Calculated results with some random noise added

Formula	Symmetry	Case	Functional	Remark	Result
monoclinic ZrO2	P21/c	Mg on Zr's site next to Sr on Zr's site	approximate HSE06	-	binding energy (attraction positive) for Mg_Zr(-2) + Sr_Zr(-2) → Mg_Zr–Sr_Zr(-4) -0.68 eV
4H-carborundum	-	complex of vanadium incorporated on the Si sublattice and Al incorporated on the Si sublattice	approximate HSE06	-	binding energy of the complex (energy released on pairing) for neutral pair from neutral constituents 1.8 eV
theta-Al2O3	-	vacancy on the aluminum site next to an oxygen vacancy	approximate HSE06	-	binding energy (positive if they attract) (v_Al(0) + v_O(+2) → v_Al–v_O(+2)) 1.52 eV
wurtzite AlN	-	Y_Al-V_Al pair	approximate HSE06	Y_Al–v_Al can rearrange into a lower defect; v_Al can rearrange into a lower defect	complex binding energy, Y_Al(0) + v_Al(-2) → Y_Al–v_Al(-2) 0.43 eV
zinc-blende InP	F-43m	N on P's site next to Sn on In's site	approximate HSE06	-	complex binding energy, N_P(0) + Sn_In(+1) + e⁻ → N_P–Sn_In(0) -0.27 eV
cubic Y2O3	Ia-3	nearest-neighbor pair of an extra, interstitial O atom and a Ge_Y substitution	approximate HSE06	the host may rearrange around Ge_Y–O_i(+3)	transition level above valence band (+3/+2) 0.47 eV
m-HfO2	-	La on Hf's site next to interstitial Li	approximate HSE06	-	+2/+1 thermodynamic level (from VBM) 0.51 eV
alpha-GaN	-	nearest-neighbor pair of substitutional Cd on the Ga sublattice and Be on the Ga site	approximate HSE06	the host may rearrange around Be_Ga–Cd_Ga(+1)	pair binding energy for a Fermi level at the valence band's top 1.19 eV
silicon	-	Au on the Si site paired with Se replacing a Si atom	approximate HSE06	-	location of ε(+1/0) above the valence band edge 0.5 eV
germanium	-	first-neighbour pair formed by N on the Ge sublattice and the Ga-on-Ge substitution	approximate HSE06	-	ε(0/-1) measured down from the conduction band edge 0.18 eV
low quartz (SiO2)	-	Al_Si substitutional defect immediately neighbouring Al occupying one Si site	approximate HSE06	-	pair binding energy for a Fermi level at mid-gap -1.01 eV
WSe2	-	Se-site S with an adjacent Se vacancy [0], bulk 2H	approximate HSE06	-	rate-limiting migration barrier (within the (0 0 1) plane) 3.25 eV
h-BN	P63/mmc	single Al atom replacing B in the first coordination shell of Al at a site normally held by B	approximate HSE06	Al_B–Al_B(0) has rearranged away from the named sites	neutral-state association energy 0.52 eV
rutile SnO2	P42/mnm	extra, interstitial hydrogen atom beside tantalum on the tin site	approximate HSE06	-	complex binding energy for total charge +2 -0.57 eV
beta-Si3N4	P63/m	vacant nitrogen site beside oxygen substituting for nitrogen	approximate HSE06	O_N–v_N(+4) may not be converged; at or just beyond a band edge in HSE06	+4/+2 level relative to the VBM -0.44 eV
zinc-blende ZnSe	-	Li_Zn-N_Se pair	approximate HSE06	the host may rearrange around Li_Zn–N_Se(+1)	+1/-1 thermodynamic level (from VBM) 0.72 eV
β-Ga2O3	-	Al occupying one Ga site in the first coordination shell of C substituting for O	approximate HSE06	Al_Ga–C_O(+2) has rearranged away from the named sites; the host may rearrange around Al_Ga–C_O(+2)	transition level for +2/0 relative to the VBM 1.89 eV
cubic BAs	F-43m	arsenic vacancy	approximate HSE06	v_As(0) can rearrange into a lower defect; v_As(-1) can rearrange into a lower defect	ε(0/-1) above the valence band maximum 0.76 eV
TiC	-	B_C + V_C complex, rock-salt	approximate r2SCAN	-	migration barrier (in all three dimensions) 2.19 eV
zinc-blende ZnTe	-	He interstitial [0]	approximate HSE06	-	migration enthalpy (in all three dimensions) 0.83 eV
wurtzite ZnO	-	In-on-Zn substitution in the first coordination shell of Sn occupying one Zn site	approximate HSE06	-	binding energy (positive if they attract) (In_Zn(+1) + Sn_Zn(+1) + e⁻ → In_Zn–Sn_Zn(+1)) 0.12 eV
Hf0.5Zr0.5O2 in hafnia's polar orthorhombic form, with Hf and Zr in alternate (001) planes	-	nearest-neighbour pair of the Al-on-Zr substitution and substitutional Ti on the Hf site	approximate HSE06	the host may rearrange around Al_Zr–Ti_Hf(+1); the host may rearrange around Al_Zr–Ti_Hf(+2)	+2/+1 level, VBM-referenced 0.1 eV
hafnon, HfSiO4	-	La atom occupying a Hf site next to N at an O site	approximate HSE06	La_Hf–N_O(+4) may not be converged; the host may rearrange around La_Hf–N_O(+3); the host may rearrange around La_Hf–N_O(+4)	charge transition level (+4/+3) below the conduction band minimum 6.37 eV
tetragonal SrTiO3	I4/mcm	nearest-neighbour configuration of the Na-on-Sr substitution and substitutional F on the O site	approximate HSE06	sensitive to the host's soft mode; the perfect host can distort, which the reference lacks	binding energy (positive if they attract) (Fermi level at mid-gap) -0.79 eV